These calculated values have been blurred a little, so none is exact

sapphire (Al2O3), Cl on O's site next to Hf on Al's site
functional: approximate HSE06
remark: Cl_O–Hf_Al(0) has rearranged away from the named sites; the host may rearrange around Cl_O–Hf_Al(0); the host may rearrange around Cl_O–Hf_Al(-2)
thermodynamic 0/-2 level above the valence band: 8.08 eV

diamond cubic Si (Fd-3m), nearest-neighbor pair of a Fe atom at an interstitial site and an Au atom occupying a Si site
functional: approximate HSE06
fixed-charge binding energy (q = -1): 0.65 eV

monoclinic ZrO2 (P21/c), Ga_Zr-Ta_Zr complex
functional: approximate HSE06
reaction energy gain for Ga_Zr(0) + Ta_Zr(+1) → Ga_Zr–Ta_Zr(+1): 0.28 eV

β-Si3N4, vacancy on the Si site
functional: approximate HSE06
remark: v_Si can rearrange into a lower defect
(-1/-2) level measured from the valence band maximum: 1.47 eV

SiC, Fe atom at an interstitial site, q = +2, 3C
functional: approximate r2SCAN
remark: At the highest saddle the closed shell isn't the lowest electronic state; If the spin changes on the way, to 4 unpaired electrons, the barrier in r2SCAN could be as low as 2.76 eV; If the spin changes on the way, to 4 unpaired electrons, the barrier in HSE06 could be as low as 2.55 eV; If the spin changes on the way, to 2 unpaired electrons, the barrier in r2SCAN in the smaller cell could be as low as 2.86 eV
rate-limiting migration barrier (in all three dimensions): 3.66 eV

Hf0.5Zr0.5O2 in hafnia's polar orthorhombic form, with Hf and Zr in alternate (001) planes, Sr_Hf-Ti_Hf complex
functional: approximate HSE06
binding energy associated with Sr_Hf(-2) + Ti_Hf(-2) → Sr_Hf–Ti_Hf(-4): -0.57 eV

bixbyite In2O3, single O vacancy directly beside the In vacancy
functional: approximate HSE06
remark: the host may rearrange around v_In–v_O(+2)
position of the +2/-1 level above the VBM: 1.32 eV

BN (F-43m), nearest-neighbour configuration of the B vacancy and substitutional C on the N site
functional: approximate HSE06
remark: C_N–v_B(+1) can rearrange into a lower defect; C_N–v_B can rearrange into a lower defect
binding energy (positive if they attract) (C_N(+1) + v_B(0) → C_N–v_B(+1)): 2.33 eV

Si2N2O (Cmc21), interstitial Li atoms with charge +1, orthorhombic
functional: approximate r2SCAN
migration barrier (along [0 0 1]): 0.01 eV

rutile SnO2, Ga-on-Sn substitution adjacent to one N atom in place of a host O atom
functional: approximate HSE06
remark: Ga_Sn–N_O(+3) has rearranged away from the named sites
+3/-1 charge-state transition energy above the VBM: 1.98 eV

α-quartz SiO2, Mg substituting for Si with an interstitial Na atom as its nearest neighbour
functional: approximate HSE06
remark: the host may rearrange around Mg_Si–Na_i(+2); the host may rearrange around Mg_Si(+1); a lower state of Mg_Si(+1) may be missing
binding energy of the complex formed via Mg_Si(+1) + Na_i(+1) → Mg_Si–Na_i(+2): 0.19 eV

monoclinic HfO2, substitutional Ba on the Hf site as a nearest neighbour of Y substituting for Hf
functional: approximate HSE06
remark: Ba_Hf–Y_Hf(-1) has rearranged away from the named sites; the host may rearrange around Ba_Hf–Y_Hf(-1)
transition level above valence band (-1/-3): 2.22 eV